# A fitted model's guesses for possibly hypothetical materials (not calculations)

ML-r2SCAN+rVV10 run on LiNH3I in bilayer form (remark: this method failed a lab check) finished: work of separation = 0.27 J/m²
ML-r2SCAN+rVV10 run on bilayer MnPS4 (remark: this method failed a lab check) finished: work of separation = 0.26 J/m²
ML-r2SCAN+rVV10 run on MoPt2S4 in bilayer form (remark: this method failed a lab check) finished: work of separation = 0.42 J/m²
ML-r2SCAN+rVV10 run on Ta4Co2PdSe12 in bilayer form (remark: this method failed a lab check) finished: work of separation = 0.34 J/m²
ML-r2SCAN+rVV10 run on bilayer TaNa2Te2 (remark: this method failed a lab check) finished: work of separation = 0.31 J/m²
ML-r2SCAN+rVV10 run on bilayer TaI2 (remark: this method failed a lab check) finished: work of separation = 0.26 J/m²
ML-r2SCAN+rVV10 run on ZrTeSe in bilayer form (remark: this method failed a lab check) finished: work of separation = 0.29 J/m²
ML-r2SCAN+rVV10 run on bilayer ZrSbBr (remark: this method failed a lab check) finished: work of separation = 0.28 J/m²
ML-r2SCAN+rVV10 run on Li2TeO3 in bilayer form (remark: this method failed a lab check) finished: work of separation = 0.27 J/m²
ML-r2SCAN+rVV10 run on FeCl3 in bilayer form (remark: this method failed a lab check) finished: work of separation = 0.19 J/m²
ML-r2SCAN+rVV10 run on TaZrTe5 in bilayer form (remark: this method failed a lab check) finished: work of separation = 0.36 J/m²
ML-r2SCAN+rVV10 run on 1T-Ta2CS2 homobilayer (remark: this method failed a lab check) finished: work of separation = 0.38 J/m²
ML-r2SCAN+rVV10 run on SnBi2S4 in bilayer form (remark: this method failed a lab check) finished: work of separation = 0.28 J/m²
ML-r2SCAN+rVV10 run on GeTe2 in bilayer form (remark: this method failed a lab check) finished: work of separation = 0.33 J/m²
ML-r2SCAN+rVV10 run on Sc2Se5 in bilayer form (remark: this method failed a lab check) finished: work of separation = 0.38 J/m²
ML-r2SCAN+rVV10 run on bilayer PbSb2S4 (remark: this method failed a lab check) finished: work of separation = 0.29 J/m²
ML-r2SCAN+rVV10 run on Bi2Te3 in bilayer form (remark: this method failed a lab check) finished: work of separation = 0.30 J/m²
ML-r2SCAN+rVV10 run on NaBr(H2O)2 in bilayer form (remark: this method failed a lab check) finished: work of separation = 0.39 J/m²
ML-r2SCAN+rVV10 run on MnSb2Te4 in bilayer form (remark: this method failed a lab check) finished: work of separation = 0.31 J/m²
ML-r2SCAN+rVV10 run on bilayer Ni2PTe2 (remark: this method failed a lab check) finished: work of separation = 0.36 J/m²
ML-r2SCAN+rVV10 run on VI2 in bilayer form (remark: this method failed a lab check) finished: work of separation = 0.21 J/m²
ML-r2SCAN+rVV10 run on PtTe in bilayer form (remark: this method failed a lab check) finished: work of separation = 0.71 J/m²
ML-r2SCAN+rVV10 run on AuBr3 in bilayer form (remark: this method failed a lab check) finished: work of separation = 0.23 J/m²
ML-r2SCAN+rVV10 run on bilayer LiCN2H3 (remark: this method failed a lab check) finished: work of separation = 0.28 J/m²